Approximate values: calculated results with some random noise added.

Method: approximate r2SCAN; property: ΔE relative to the closest pair (lowest found, q = +2, d = 3.22 Å); structure: a defect pair of a F dopant on an O site and a Hf dopant on an Al site in sapphire (Al2O3); value: 0.19 eV.
Property: pair binding energy (neutral defects, energy cost of separating the pair); system: As on Si's site next to interstitial C in diamond cubic Si (Fd-3m); approximate HSE06 value: 0.52 eV.
We report the approximate r2SCAN partitioning energy (bulk Si0.75Ge0.25 minus bulk Si) for Be in place of Ge or Si at the interface of Si0.75Ge0.25 on Si(110) (1.19×10¹⁴ per cm²) (remark: the alloy is an ordered stand-in) as -0.14 eV.
The work of separation W_sep obtained with approximate r2SCAN+rVV10 for Pm-3m FeCo(110) on Cmcm FeAl6(001) is about 3.4 J/m^2.
For Fe migration by the interstitial mechanism in SnO (P4/nmm, tetragonal, charge +1, unpaired electrons: 3), approximate r2SCAN gives the migration energy barrier Em parallel to the (0 0 1) plane as 0.08 eV.
With approximate r2SCAN, the impurity energy difference (In0.5Al0.5As bulk minus In0.5Ga0.5As bulk) for Mg substituting for Al, Ga or In at the In0.5Al0.5As/In0.5Ga0.5As(001) interface (1.44×10¹⁴ per cm²) is about 0.1 eV.
